Estimates for ideal, clean interfaces

Crystal  Method  Remark  W_sep [J m⁻²]
Al3Sc(111) on VC(001) (rock salt structure)  ML-r2SCAN+rVV10  this method has passed no lab check, and failed one on pairs that react  2.3
γ′-Cu3Al(100)/cubic VH2(111) stack  ML-r2SCAN+rVV10  -  2.2
tetragonal ZrSiSe(001)/hexagonal Ru7B3(10-10) stack  ML-r2SCAN+rVV10  -  1.7
orthorhombic Ag2GeS3(100)/rock-salt LuN(100) stack  ML-r2SCAN+rVV10  -  0.8
L21 Co2FeAl(111)/monoclinic NbSe3(10-1) stack  ML-r2SCAN+rVV10  -  1.8
Ta(110) on BeAl2O4(101) (olivine structure)  ML-r2SCAN+rVV10  this method failed a lab check: a work of adhesion's change between two substrates  2.2
cubic YMg(100)/tetragonal Nb3Si2(111) stack  ML-r2SCAN+rVV10  -  2.9
Ca(111) on HfSi(210) (FeB structure)  ML-r2SCAN+rVV10  this method has passed no lab check, and failed one on pairs that react  1.9
P63/mmc Tb(10-10) on P4/nmm LaOCl(001)  ML-r2SCAN+rVV10  this method failed a lab check: work of separation  0.5
P63/mmc Ta2AlC(0001) on P4/mmm Sr2Nb5O9(001)  ML-r2SCAN+rVV10  -  2.2
D03 Fe3Al(100)/trigonal Ge2As2Te5(0001) stack  ML-r2SCAN+rVV10  this method failed a lab check: work of separation  1.7
hexagonal Ta4AlC3(0001)/orthorhombic HfTe5(010) stack  ML-r2SCAN+rVV10  -  2
Tl(0001) on BeAl2O4(101) (olivine structure)  ML-r2SCAN+rVV10  this method failed a lab check: a work of adhesion's change between two substrates  0.6
CoAl(110) on Ti-ended Ti2SnC(0001) (211 MAX structure)  ML-r2SCAN+rVV10  this method has passed no lab check, and failed one on pairs that react  4.7
Pm-3m YPd3(111) on Pm-3m TmAu(111)  ML-r2SCAN+rVV10  -  2.8
Fm-3m SnTe(100) on Pmn21 Te2SO7(010)  ML-r2SCAN+rVV10  -  0.2
Fm-3m ZrB12(100) on I4/mmm TiH2(112)  ML-r2SCAN+rVV10  -  2.7
Pm-3n Cr3Si(110) on P4/mmm CoPt(101)  ML-r2SCAN+rVV10  -  4.5
fcc Cu(100)/zinc-blende BeTe(100) stack  ML-r2SCAN+rVV10  this method failed a lab check: work of separation  1.7
hexagonal Pt2Si3(0001)/tetragonal Sn(101) stack  ML-r2SCAN+rVV10  -  1.9
tetragonal NbPd3(001)/tetragonal TiH2(101) stack  ML-r2SCAN+rVV10  -  3.2
Pd(001) on Ta-terminated TaB2(0001) (aluminium diboride structure)  ML-r2SCAN+rVV10  this method has passed no lab check, and failed one on pairs that react  5.8
cubic CoAl(110)/hexagonal V2AlC(0001) stack  ML-r2SCAN+rVV10  -  5
Fm-3m ThP(100) on Pm-3m HoHg(100)  ML-r2SCAN+rVV10  -  2
CsCl-type NdCd(110)/monoclinic Pt5Se4(001) stack  ML-r2SCAN+rVV10  -  2.4
monoclinic PbTi3O7(001)/rhombohedral Ba2NF(0001) stack  ML-r2SCAN+rVV10  -  1.3
cubic PtSn2(111)/rhombohedral Al2O3(01-12) stack  ML-r2SCAN+rVV10  this method failed a lab check: work of separation  0.6
F-43m InAs(110) on C2221 BaNb2O6(010)  ML-r2SCAN+rVV10  -  0.6
tetragonal Zr3Si(100)/tetragonal Ba2HfS4(001) stack  ML-r2SCAN+rVV10  this method failed a lab check: work of separation  1.3
P63/mcm Zr5Al3C(10-10) on I4mm BaSrTi2O6(110) [perovskite (100)]  ML-r2SCAN+rVV10  this method failed a lab check: work of separation  2.3
MoSi2-type TaNi2(110)/orthorhombic InS(010) stack  ML-r2SCAN+rVV10  this method failed a lab check: work of separation  2.7
Fm-3m Co(100) on P-3m1 SrMg2Bi2(10-11)  ML-r2SCAN+rVV10  this method failed a lab check: work of separation  1.4